Estimated by a model fitted to DFT

Er(0001) deposited on CaTi2O4(001) was studied in ML-predicted r²SCAN+rVV10, where its work of separation equals 2.55 J/m². P63/mmc Ti2AlC(0001) on I41md TaAs(101) was studied in ML-predicted r²SCAN+rVV10, where its work of separation equals 3.96 J/m². Within ML-predicted r²SCAN+rVV10, TiRe(100) deposited on SrHBr(001) (remark: this method failed a lab check: work of separation) is found to have a work of separation of 0.6 J/m². PtSb(10-10) deposited on VTc(111) was studied in ML-predicted r²SCAN+rVV10, where its work of separation equals 3.14 J/m². Within ML-predicted r²SCAN+rVV10, Ta5N6(0001) deposited on LaMg3(111) is found to have a work of separation of 3.49 J/m². Fd-3m YPt2(110) on P63/mmc Nb2GaC(0001) was studied in ML-predicted r²SCAN+rVV10, where its work of separation equals 4.35 J/m². Within ML-predicted r²SCAN+rVV10, TbZn(110) deposited on BaZnF4(010) (remark: this method failed a lab check: work of separation) is found to have a work of separation of 0.92 J/m². AlB2(0001) deposited on InF3(10-14) was studied in ML-predicted r²SCAN+rVV10 (remark: this method failed a lab check: work of separation), where its work of separation equals 1.85 J/m². Within ML-predicted r²SCAN+rVV10, P6/mmm SrPd5(11-21) on Cmc21 Si2N2O(110) (remark: this method failed a lab check: work of separation) is found to have a work of separation of 2.3 J/m². Within ML-predicted r²SCAN+rVV10, TbAs(100) deposited on BaWO4(001) (remark: this method failed a lab check: work of separation) is found to have a work of separation of 0.85 J/m². TlInS2(10-12) deposited on NaMgF3(001) was studied in ML-predicted r²SCAN+rVV10, where its work of separation equals 0.5 J/m². Within ML-predicted r²SCAN+rVV10, LaAsTe(001) deposited on CaHI(001) is found to have a work of separation of 0.34 J/m².